According to ML-RPBE, a La2Pd5B4(010) slab in No. 69 has a RPBE E_ad(CO) of -1.5 eV.

At the ML-RPBE level, a Li6B7C5(10-10) slab in No. 189 shows an E_ad of N using RPBE of -0.2 eV.

At the ML model of the study of adsorption in HSE06 (starting from r2SCAN's structures) level, the (112) surface of SrYGa3 in Cmcm shows a HSE06 ΔE_ads(O) of -1.7 eV.

At the ML-RPBE level, a HoMgSn(001) slab in No. 139 shows an E_ad of N using RPBE of 0.2 eV.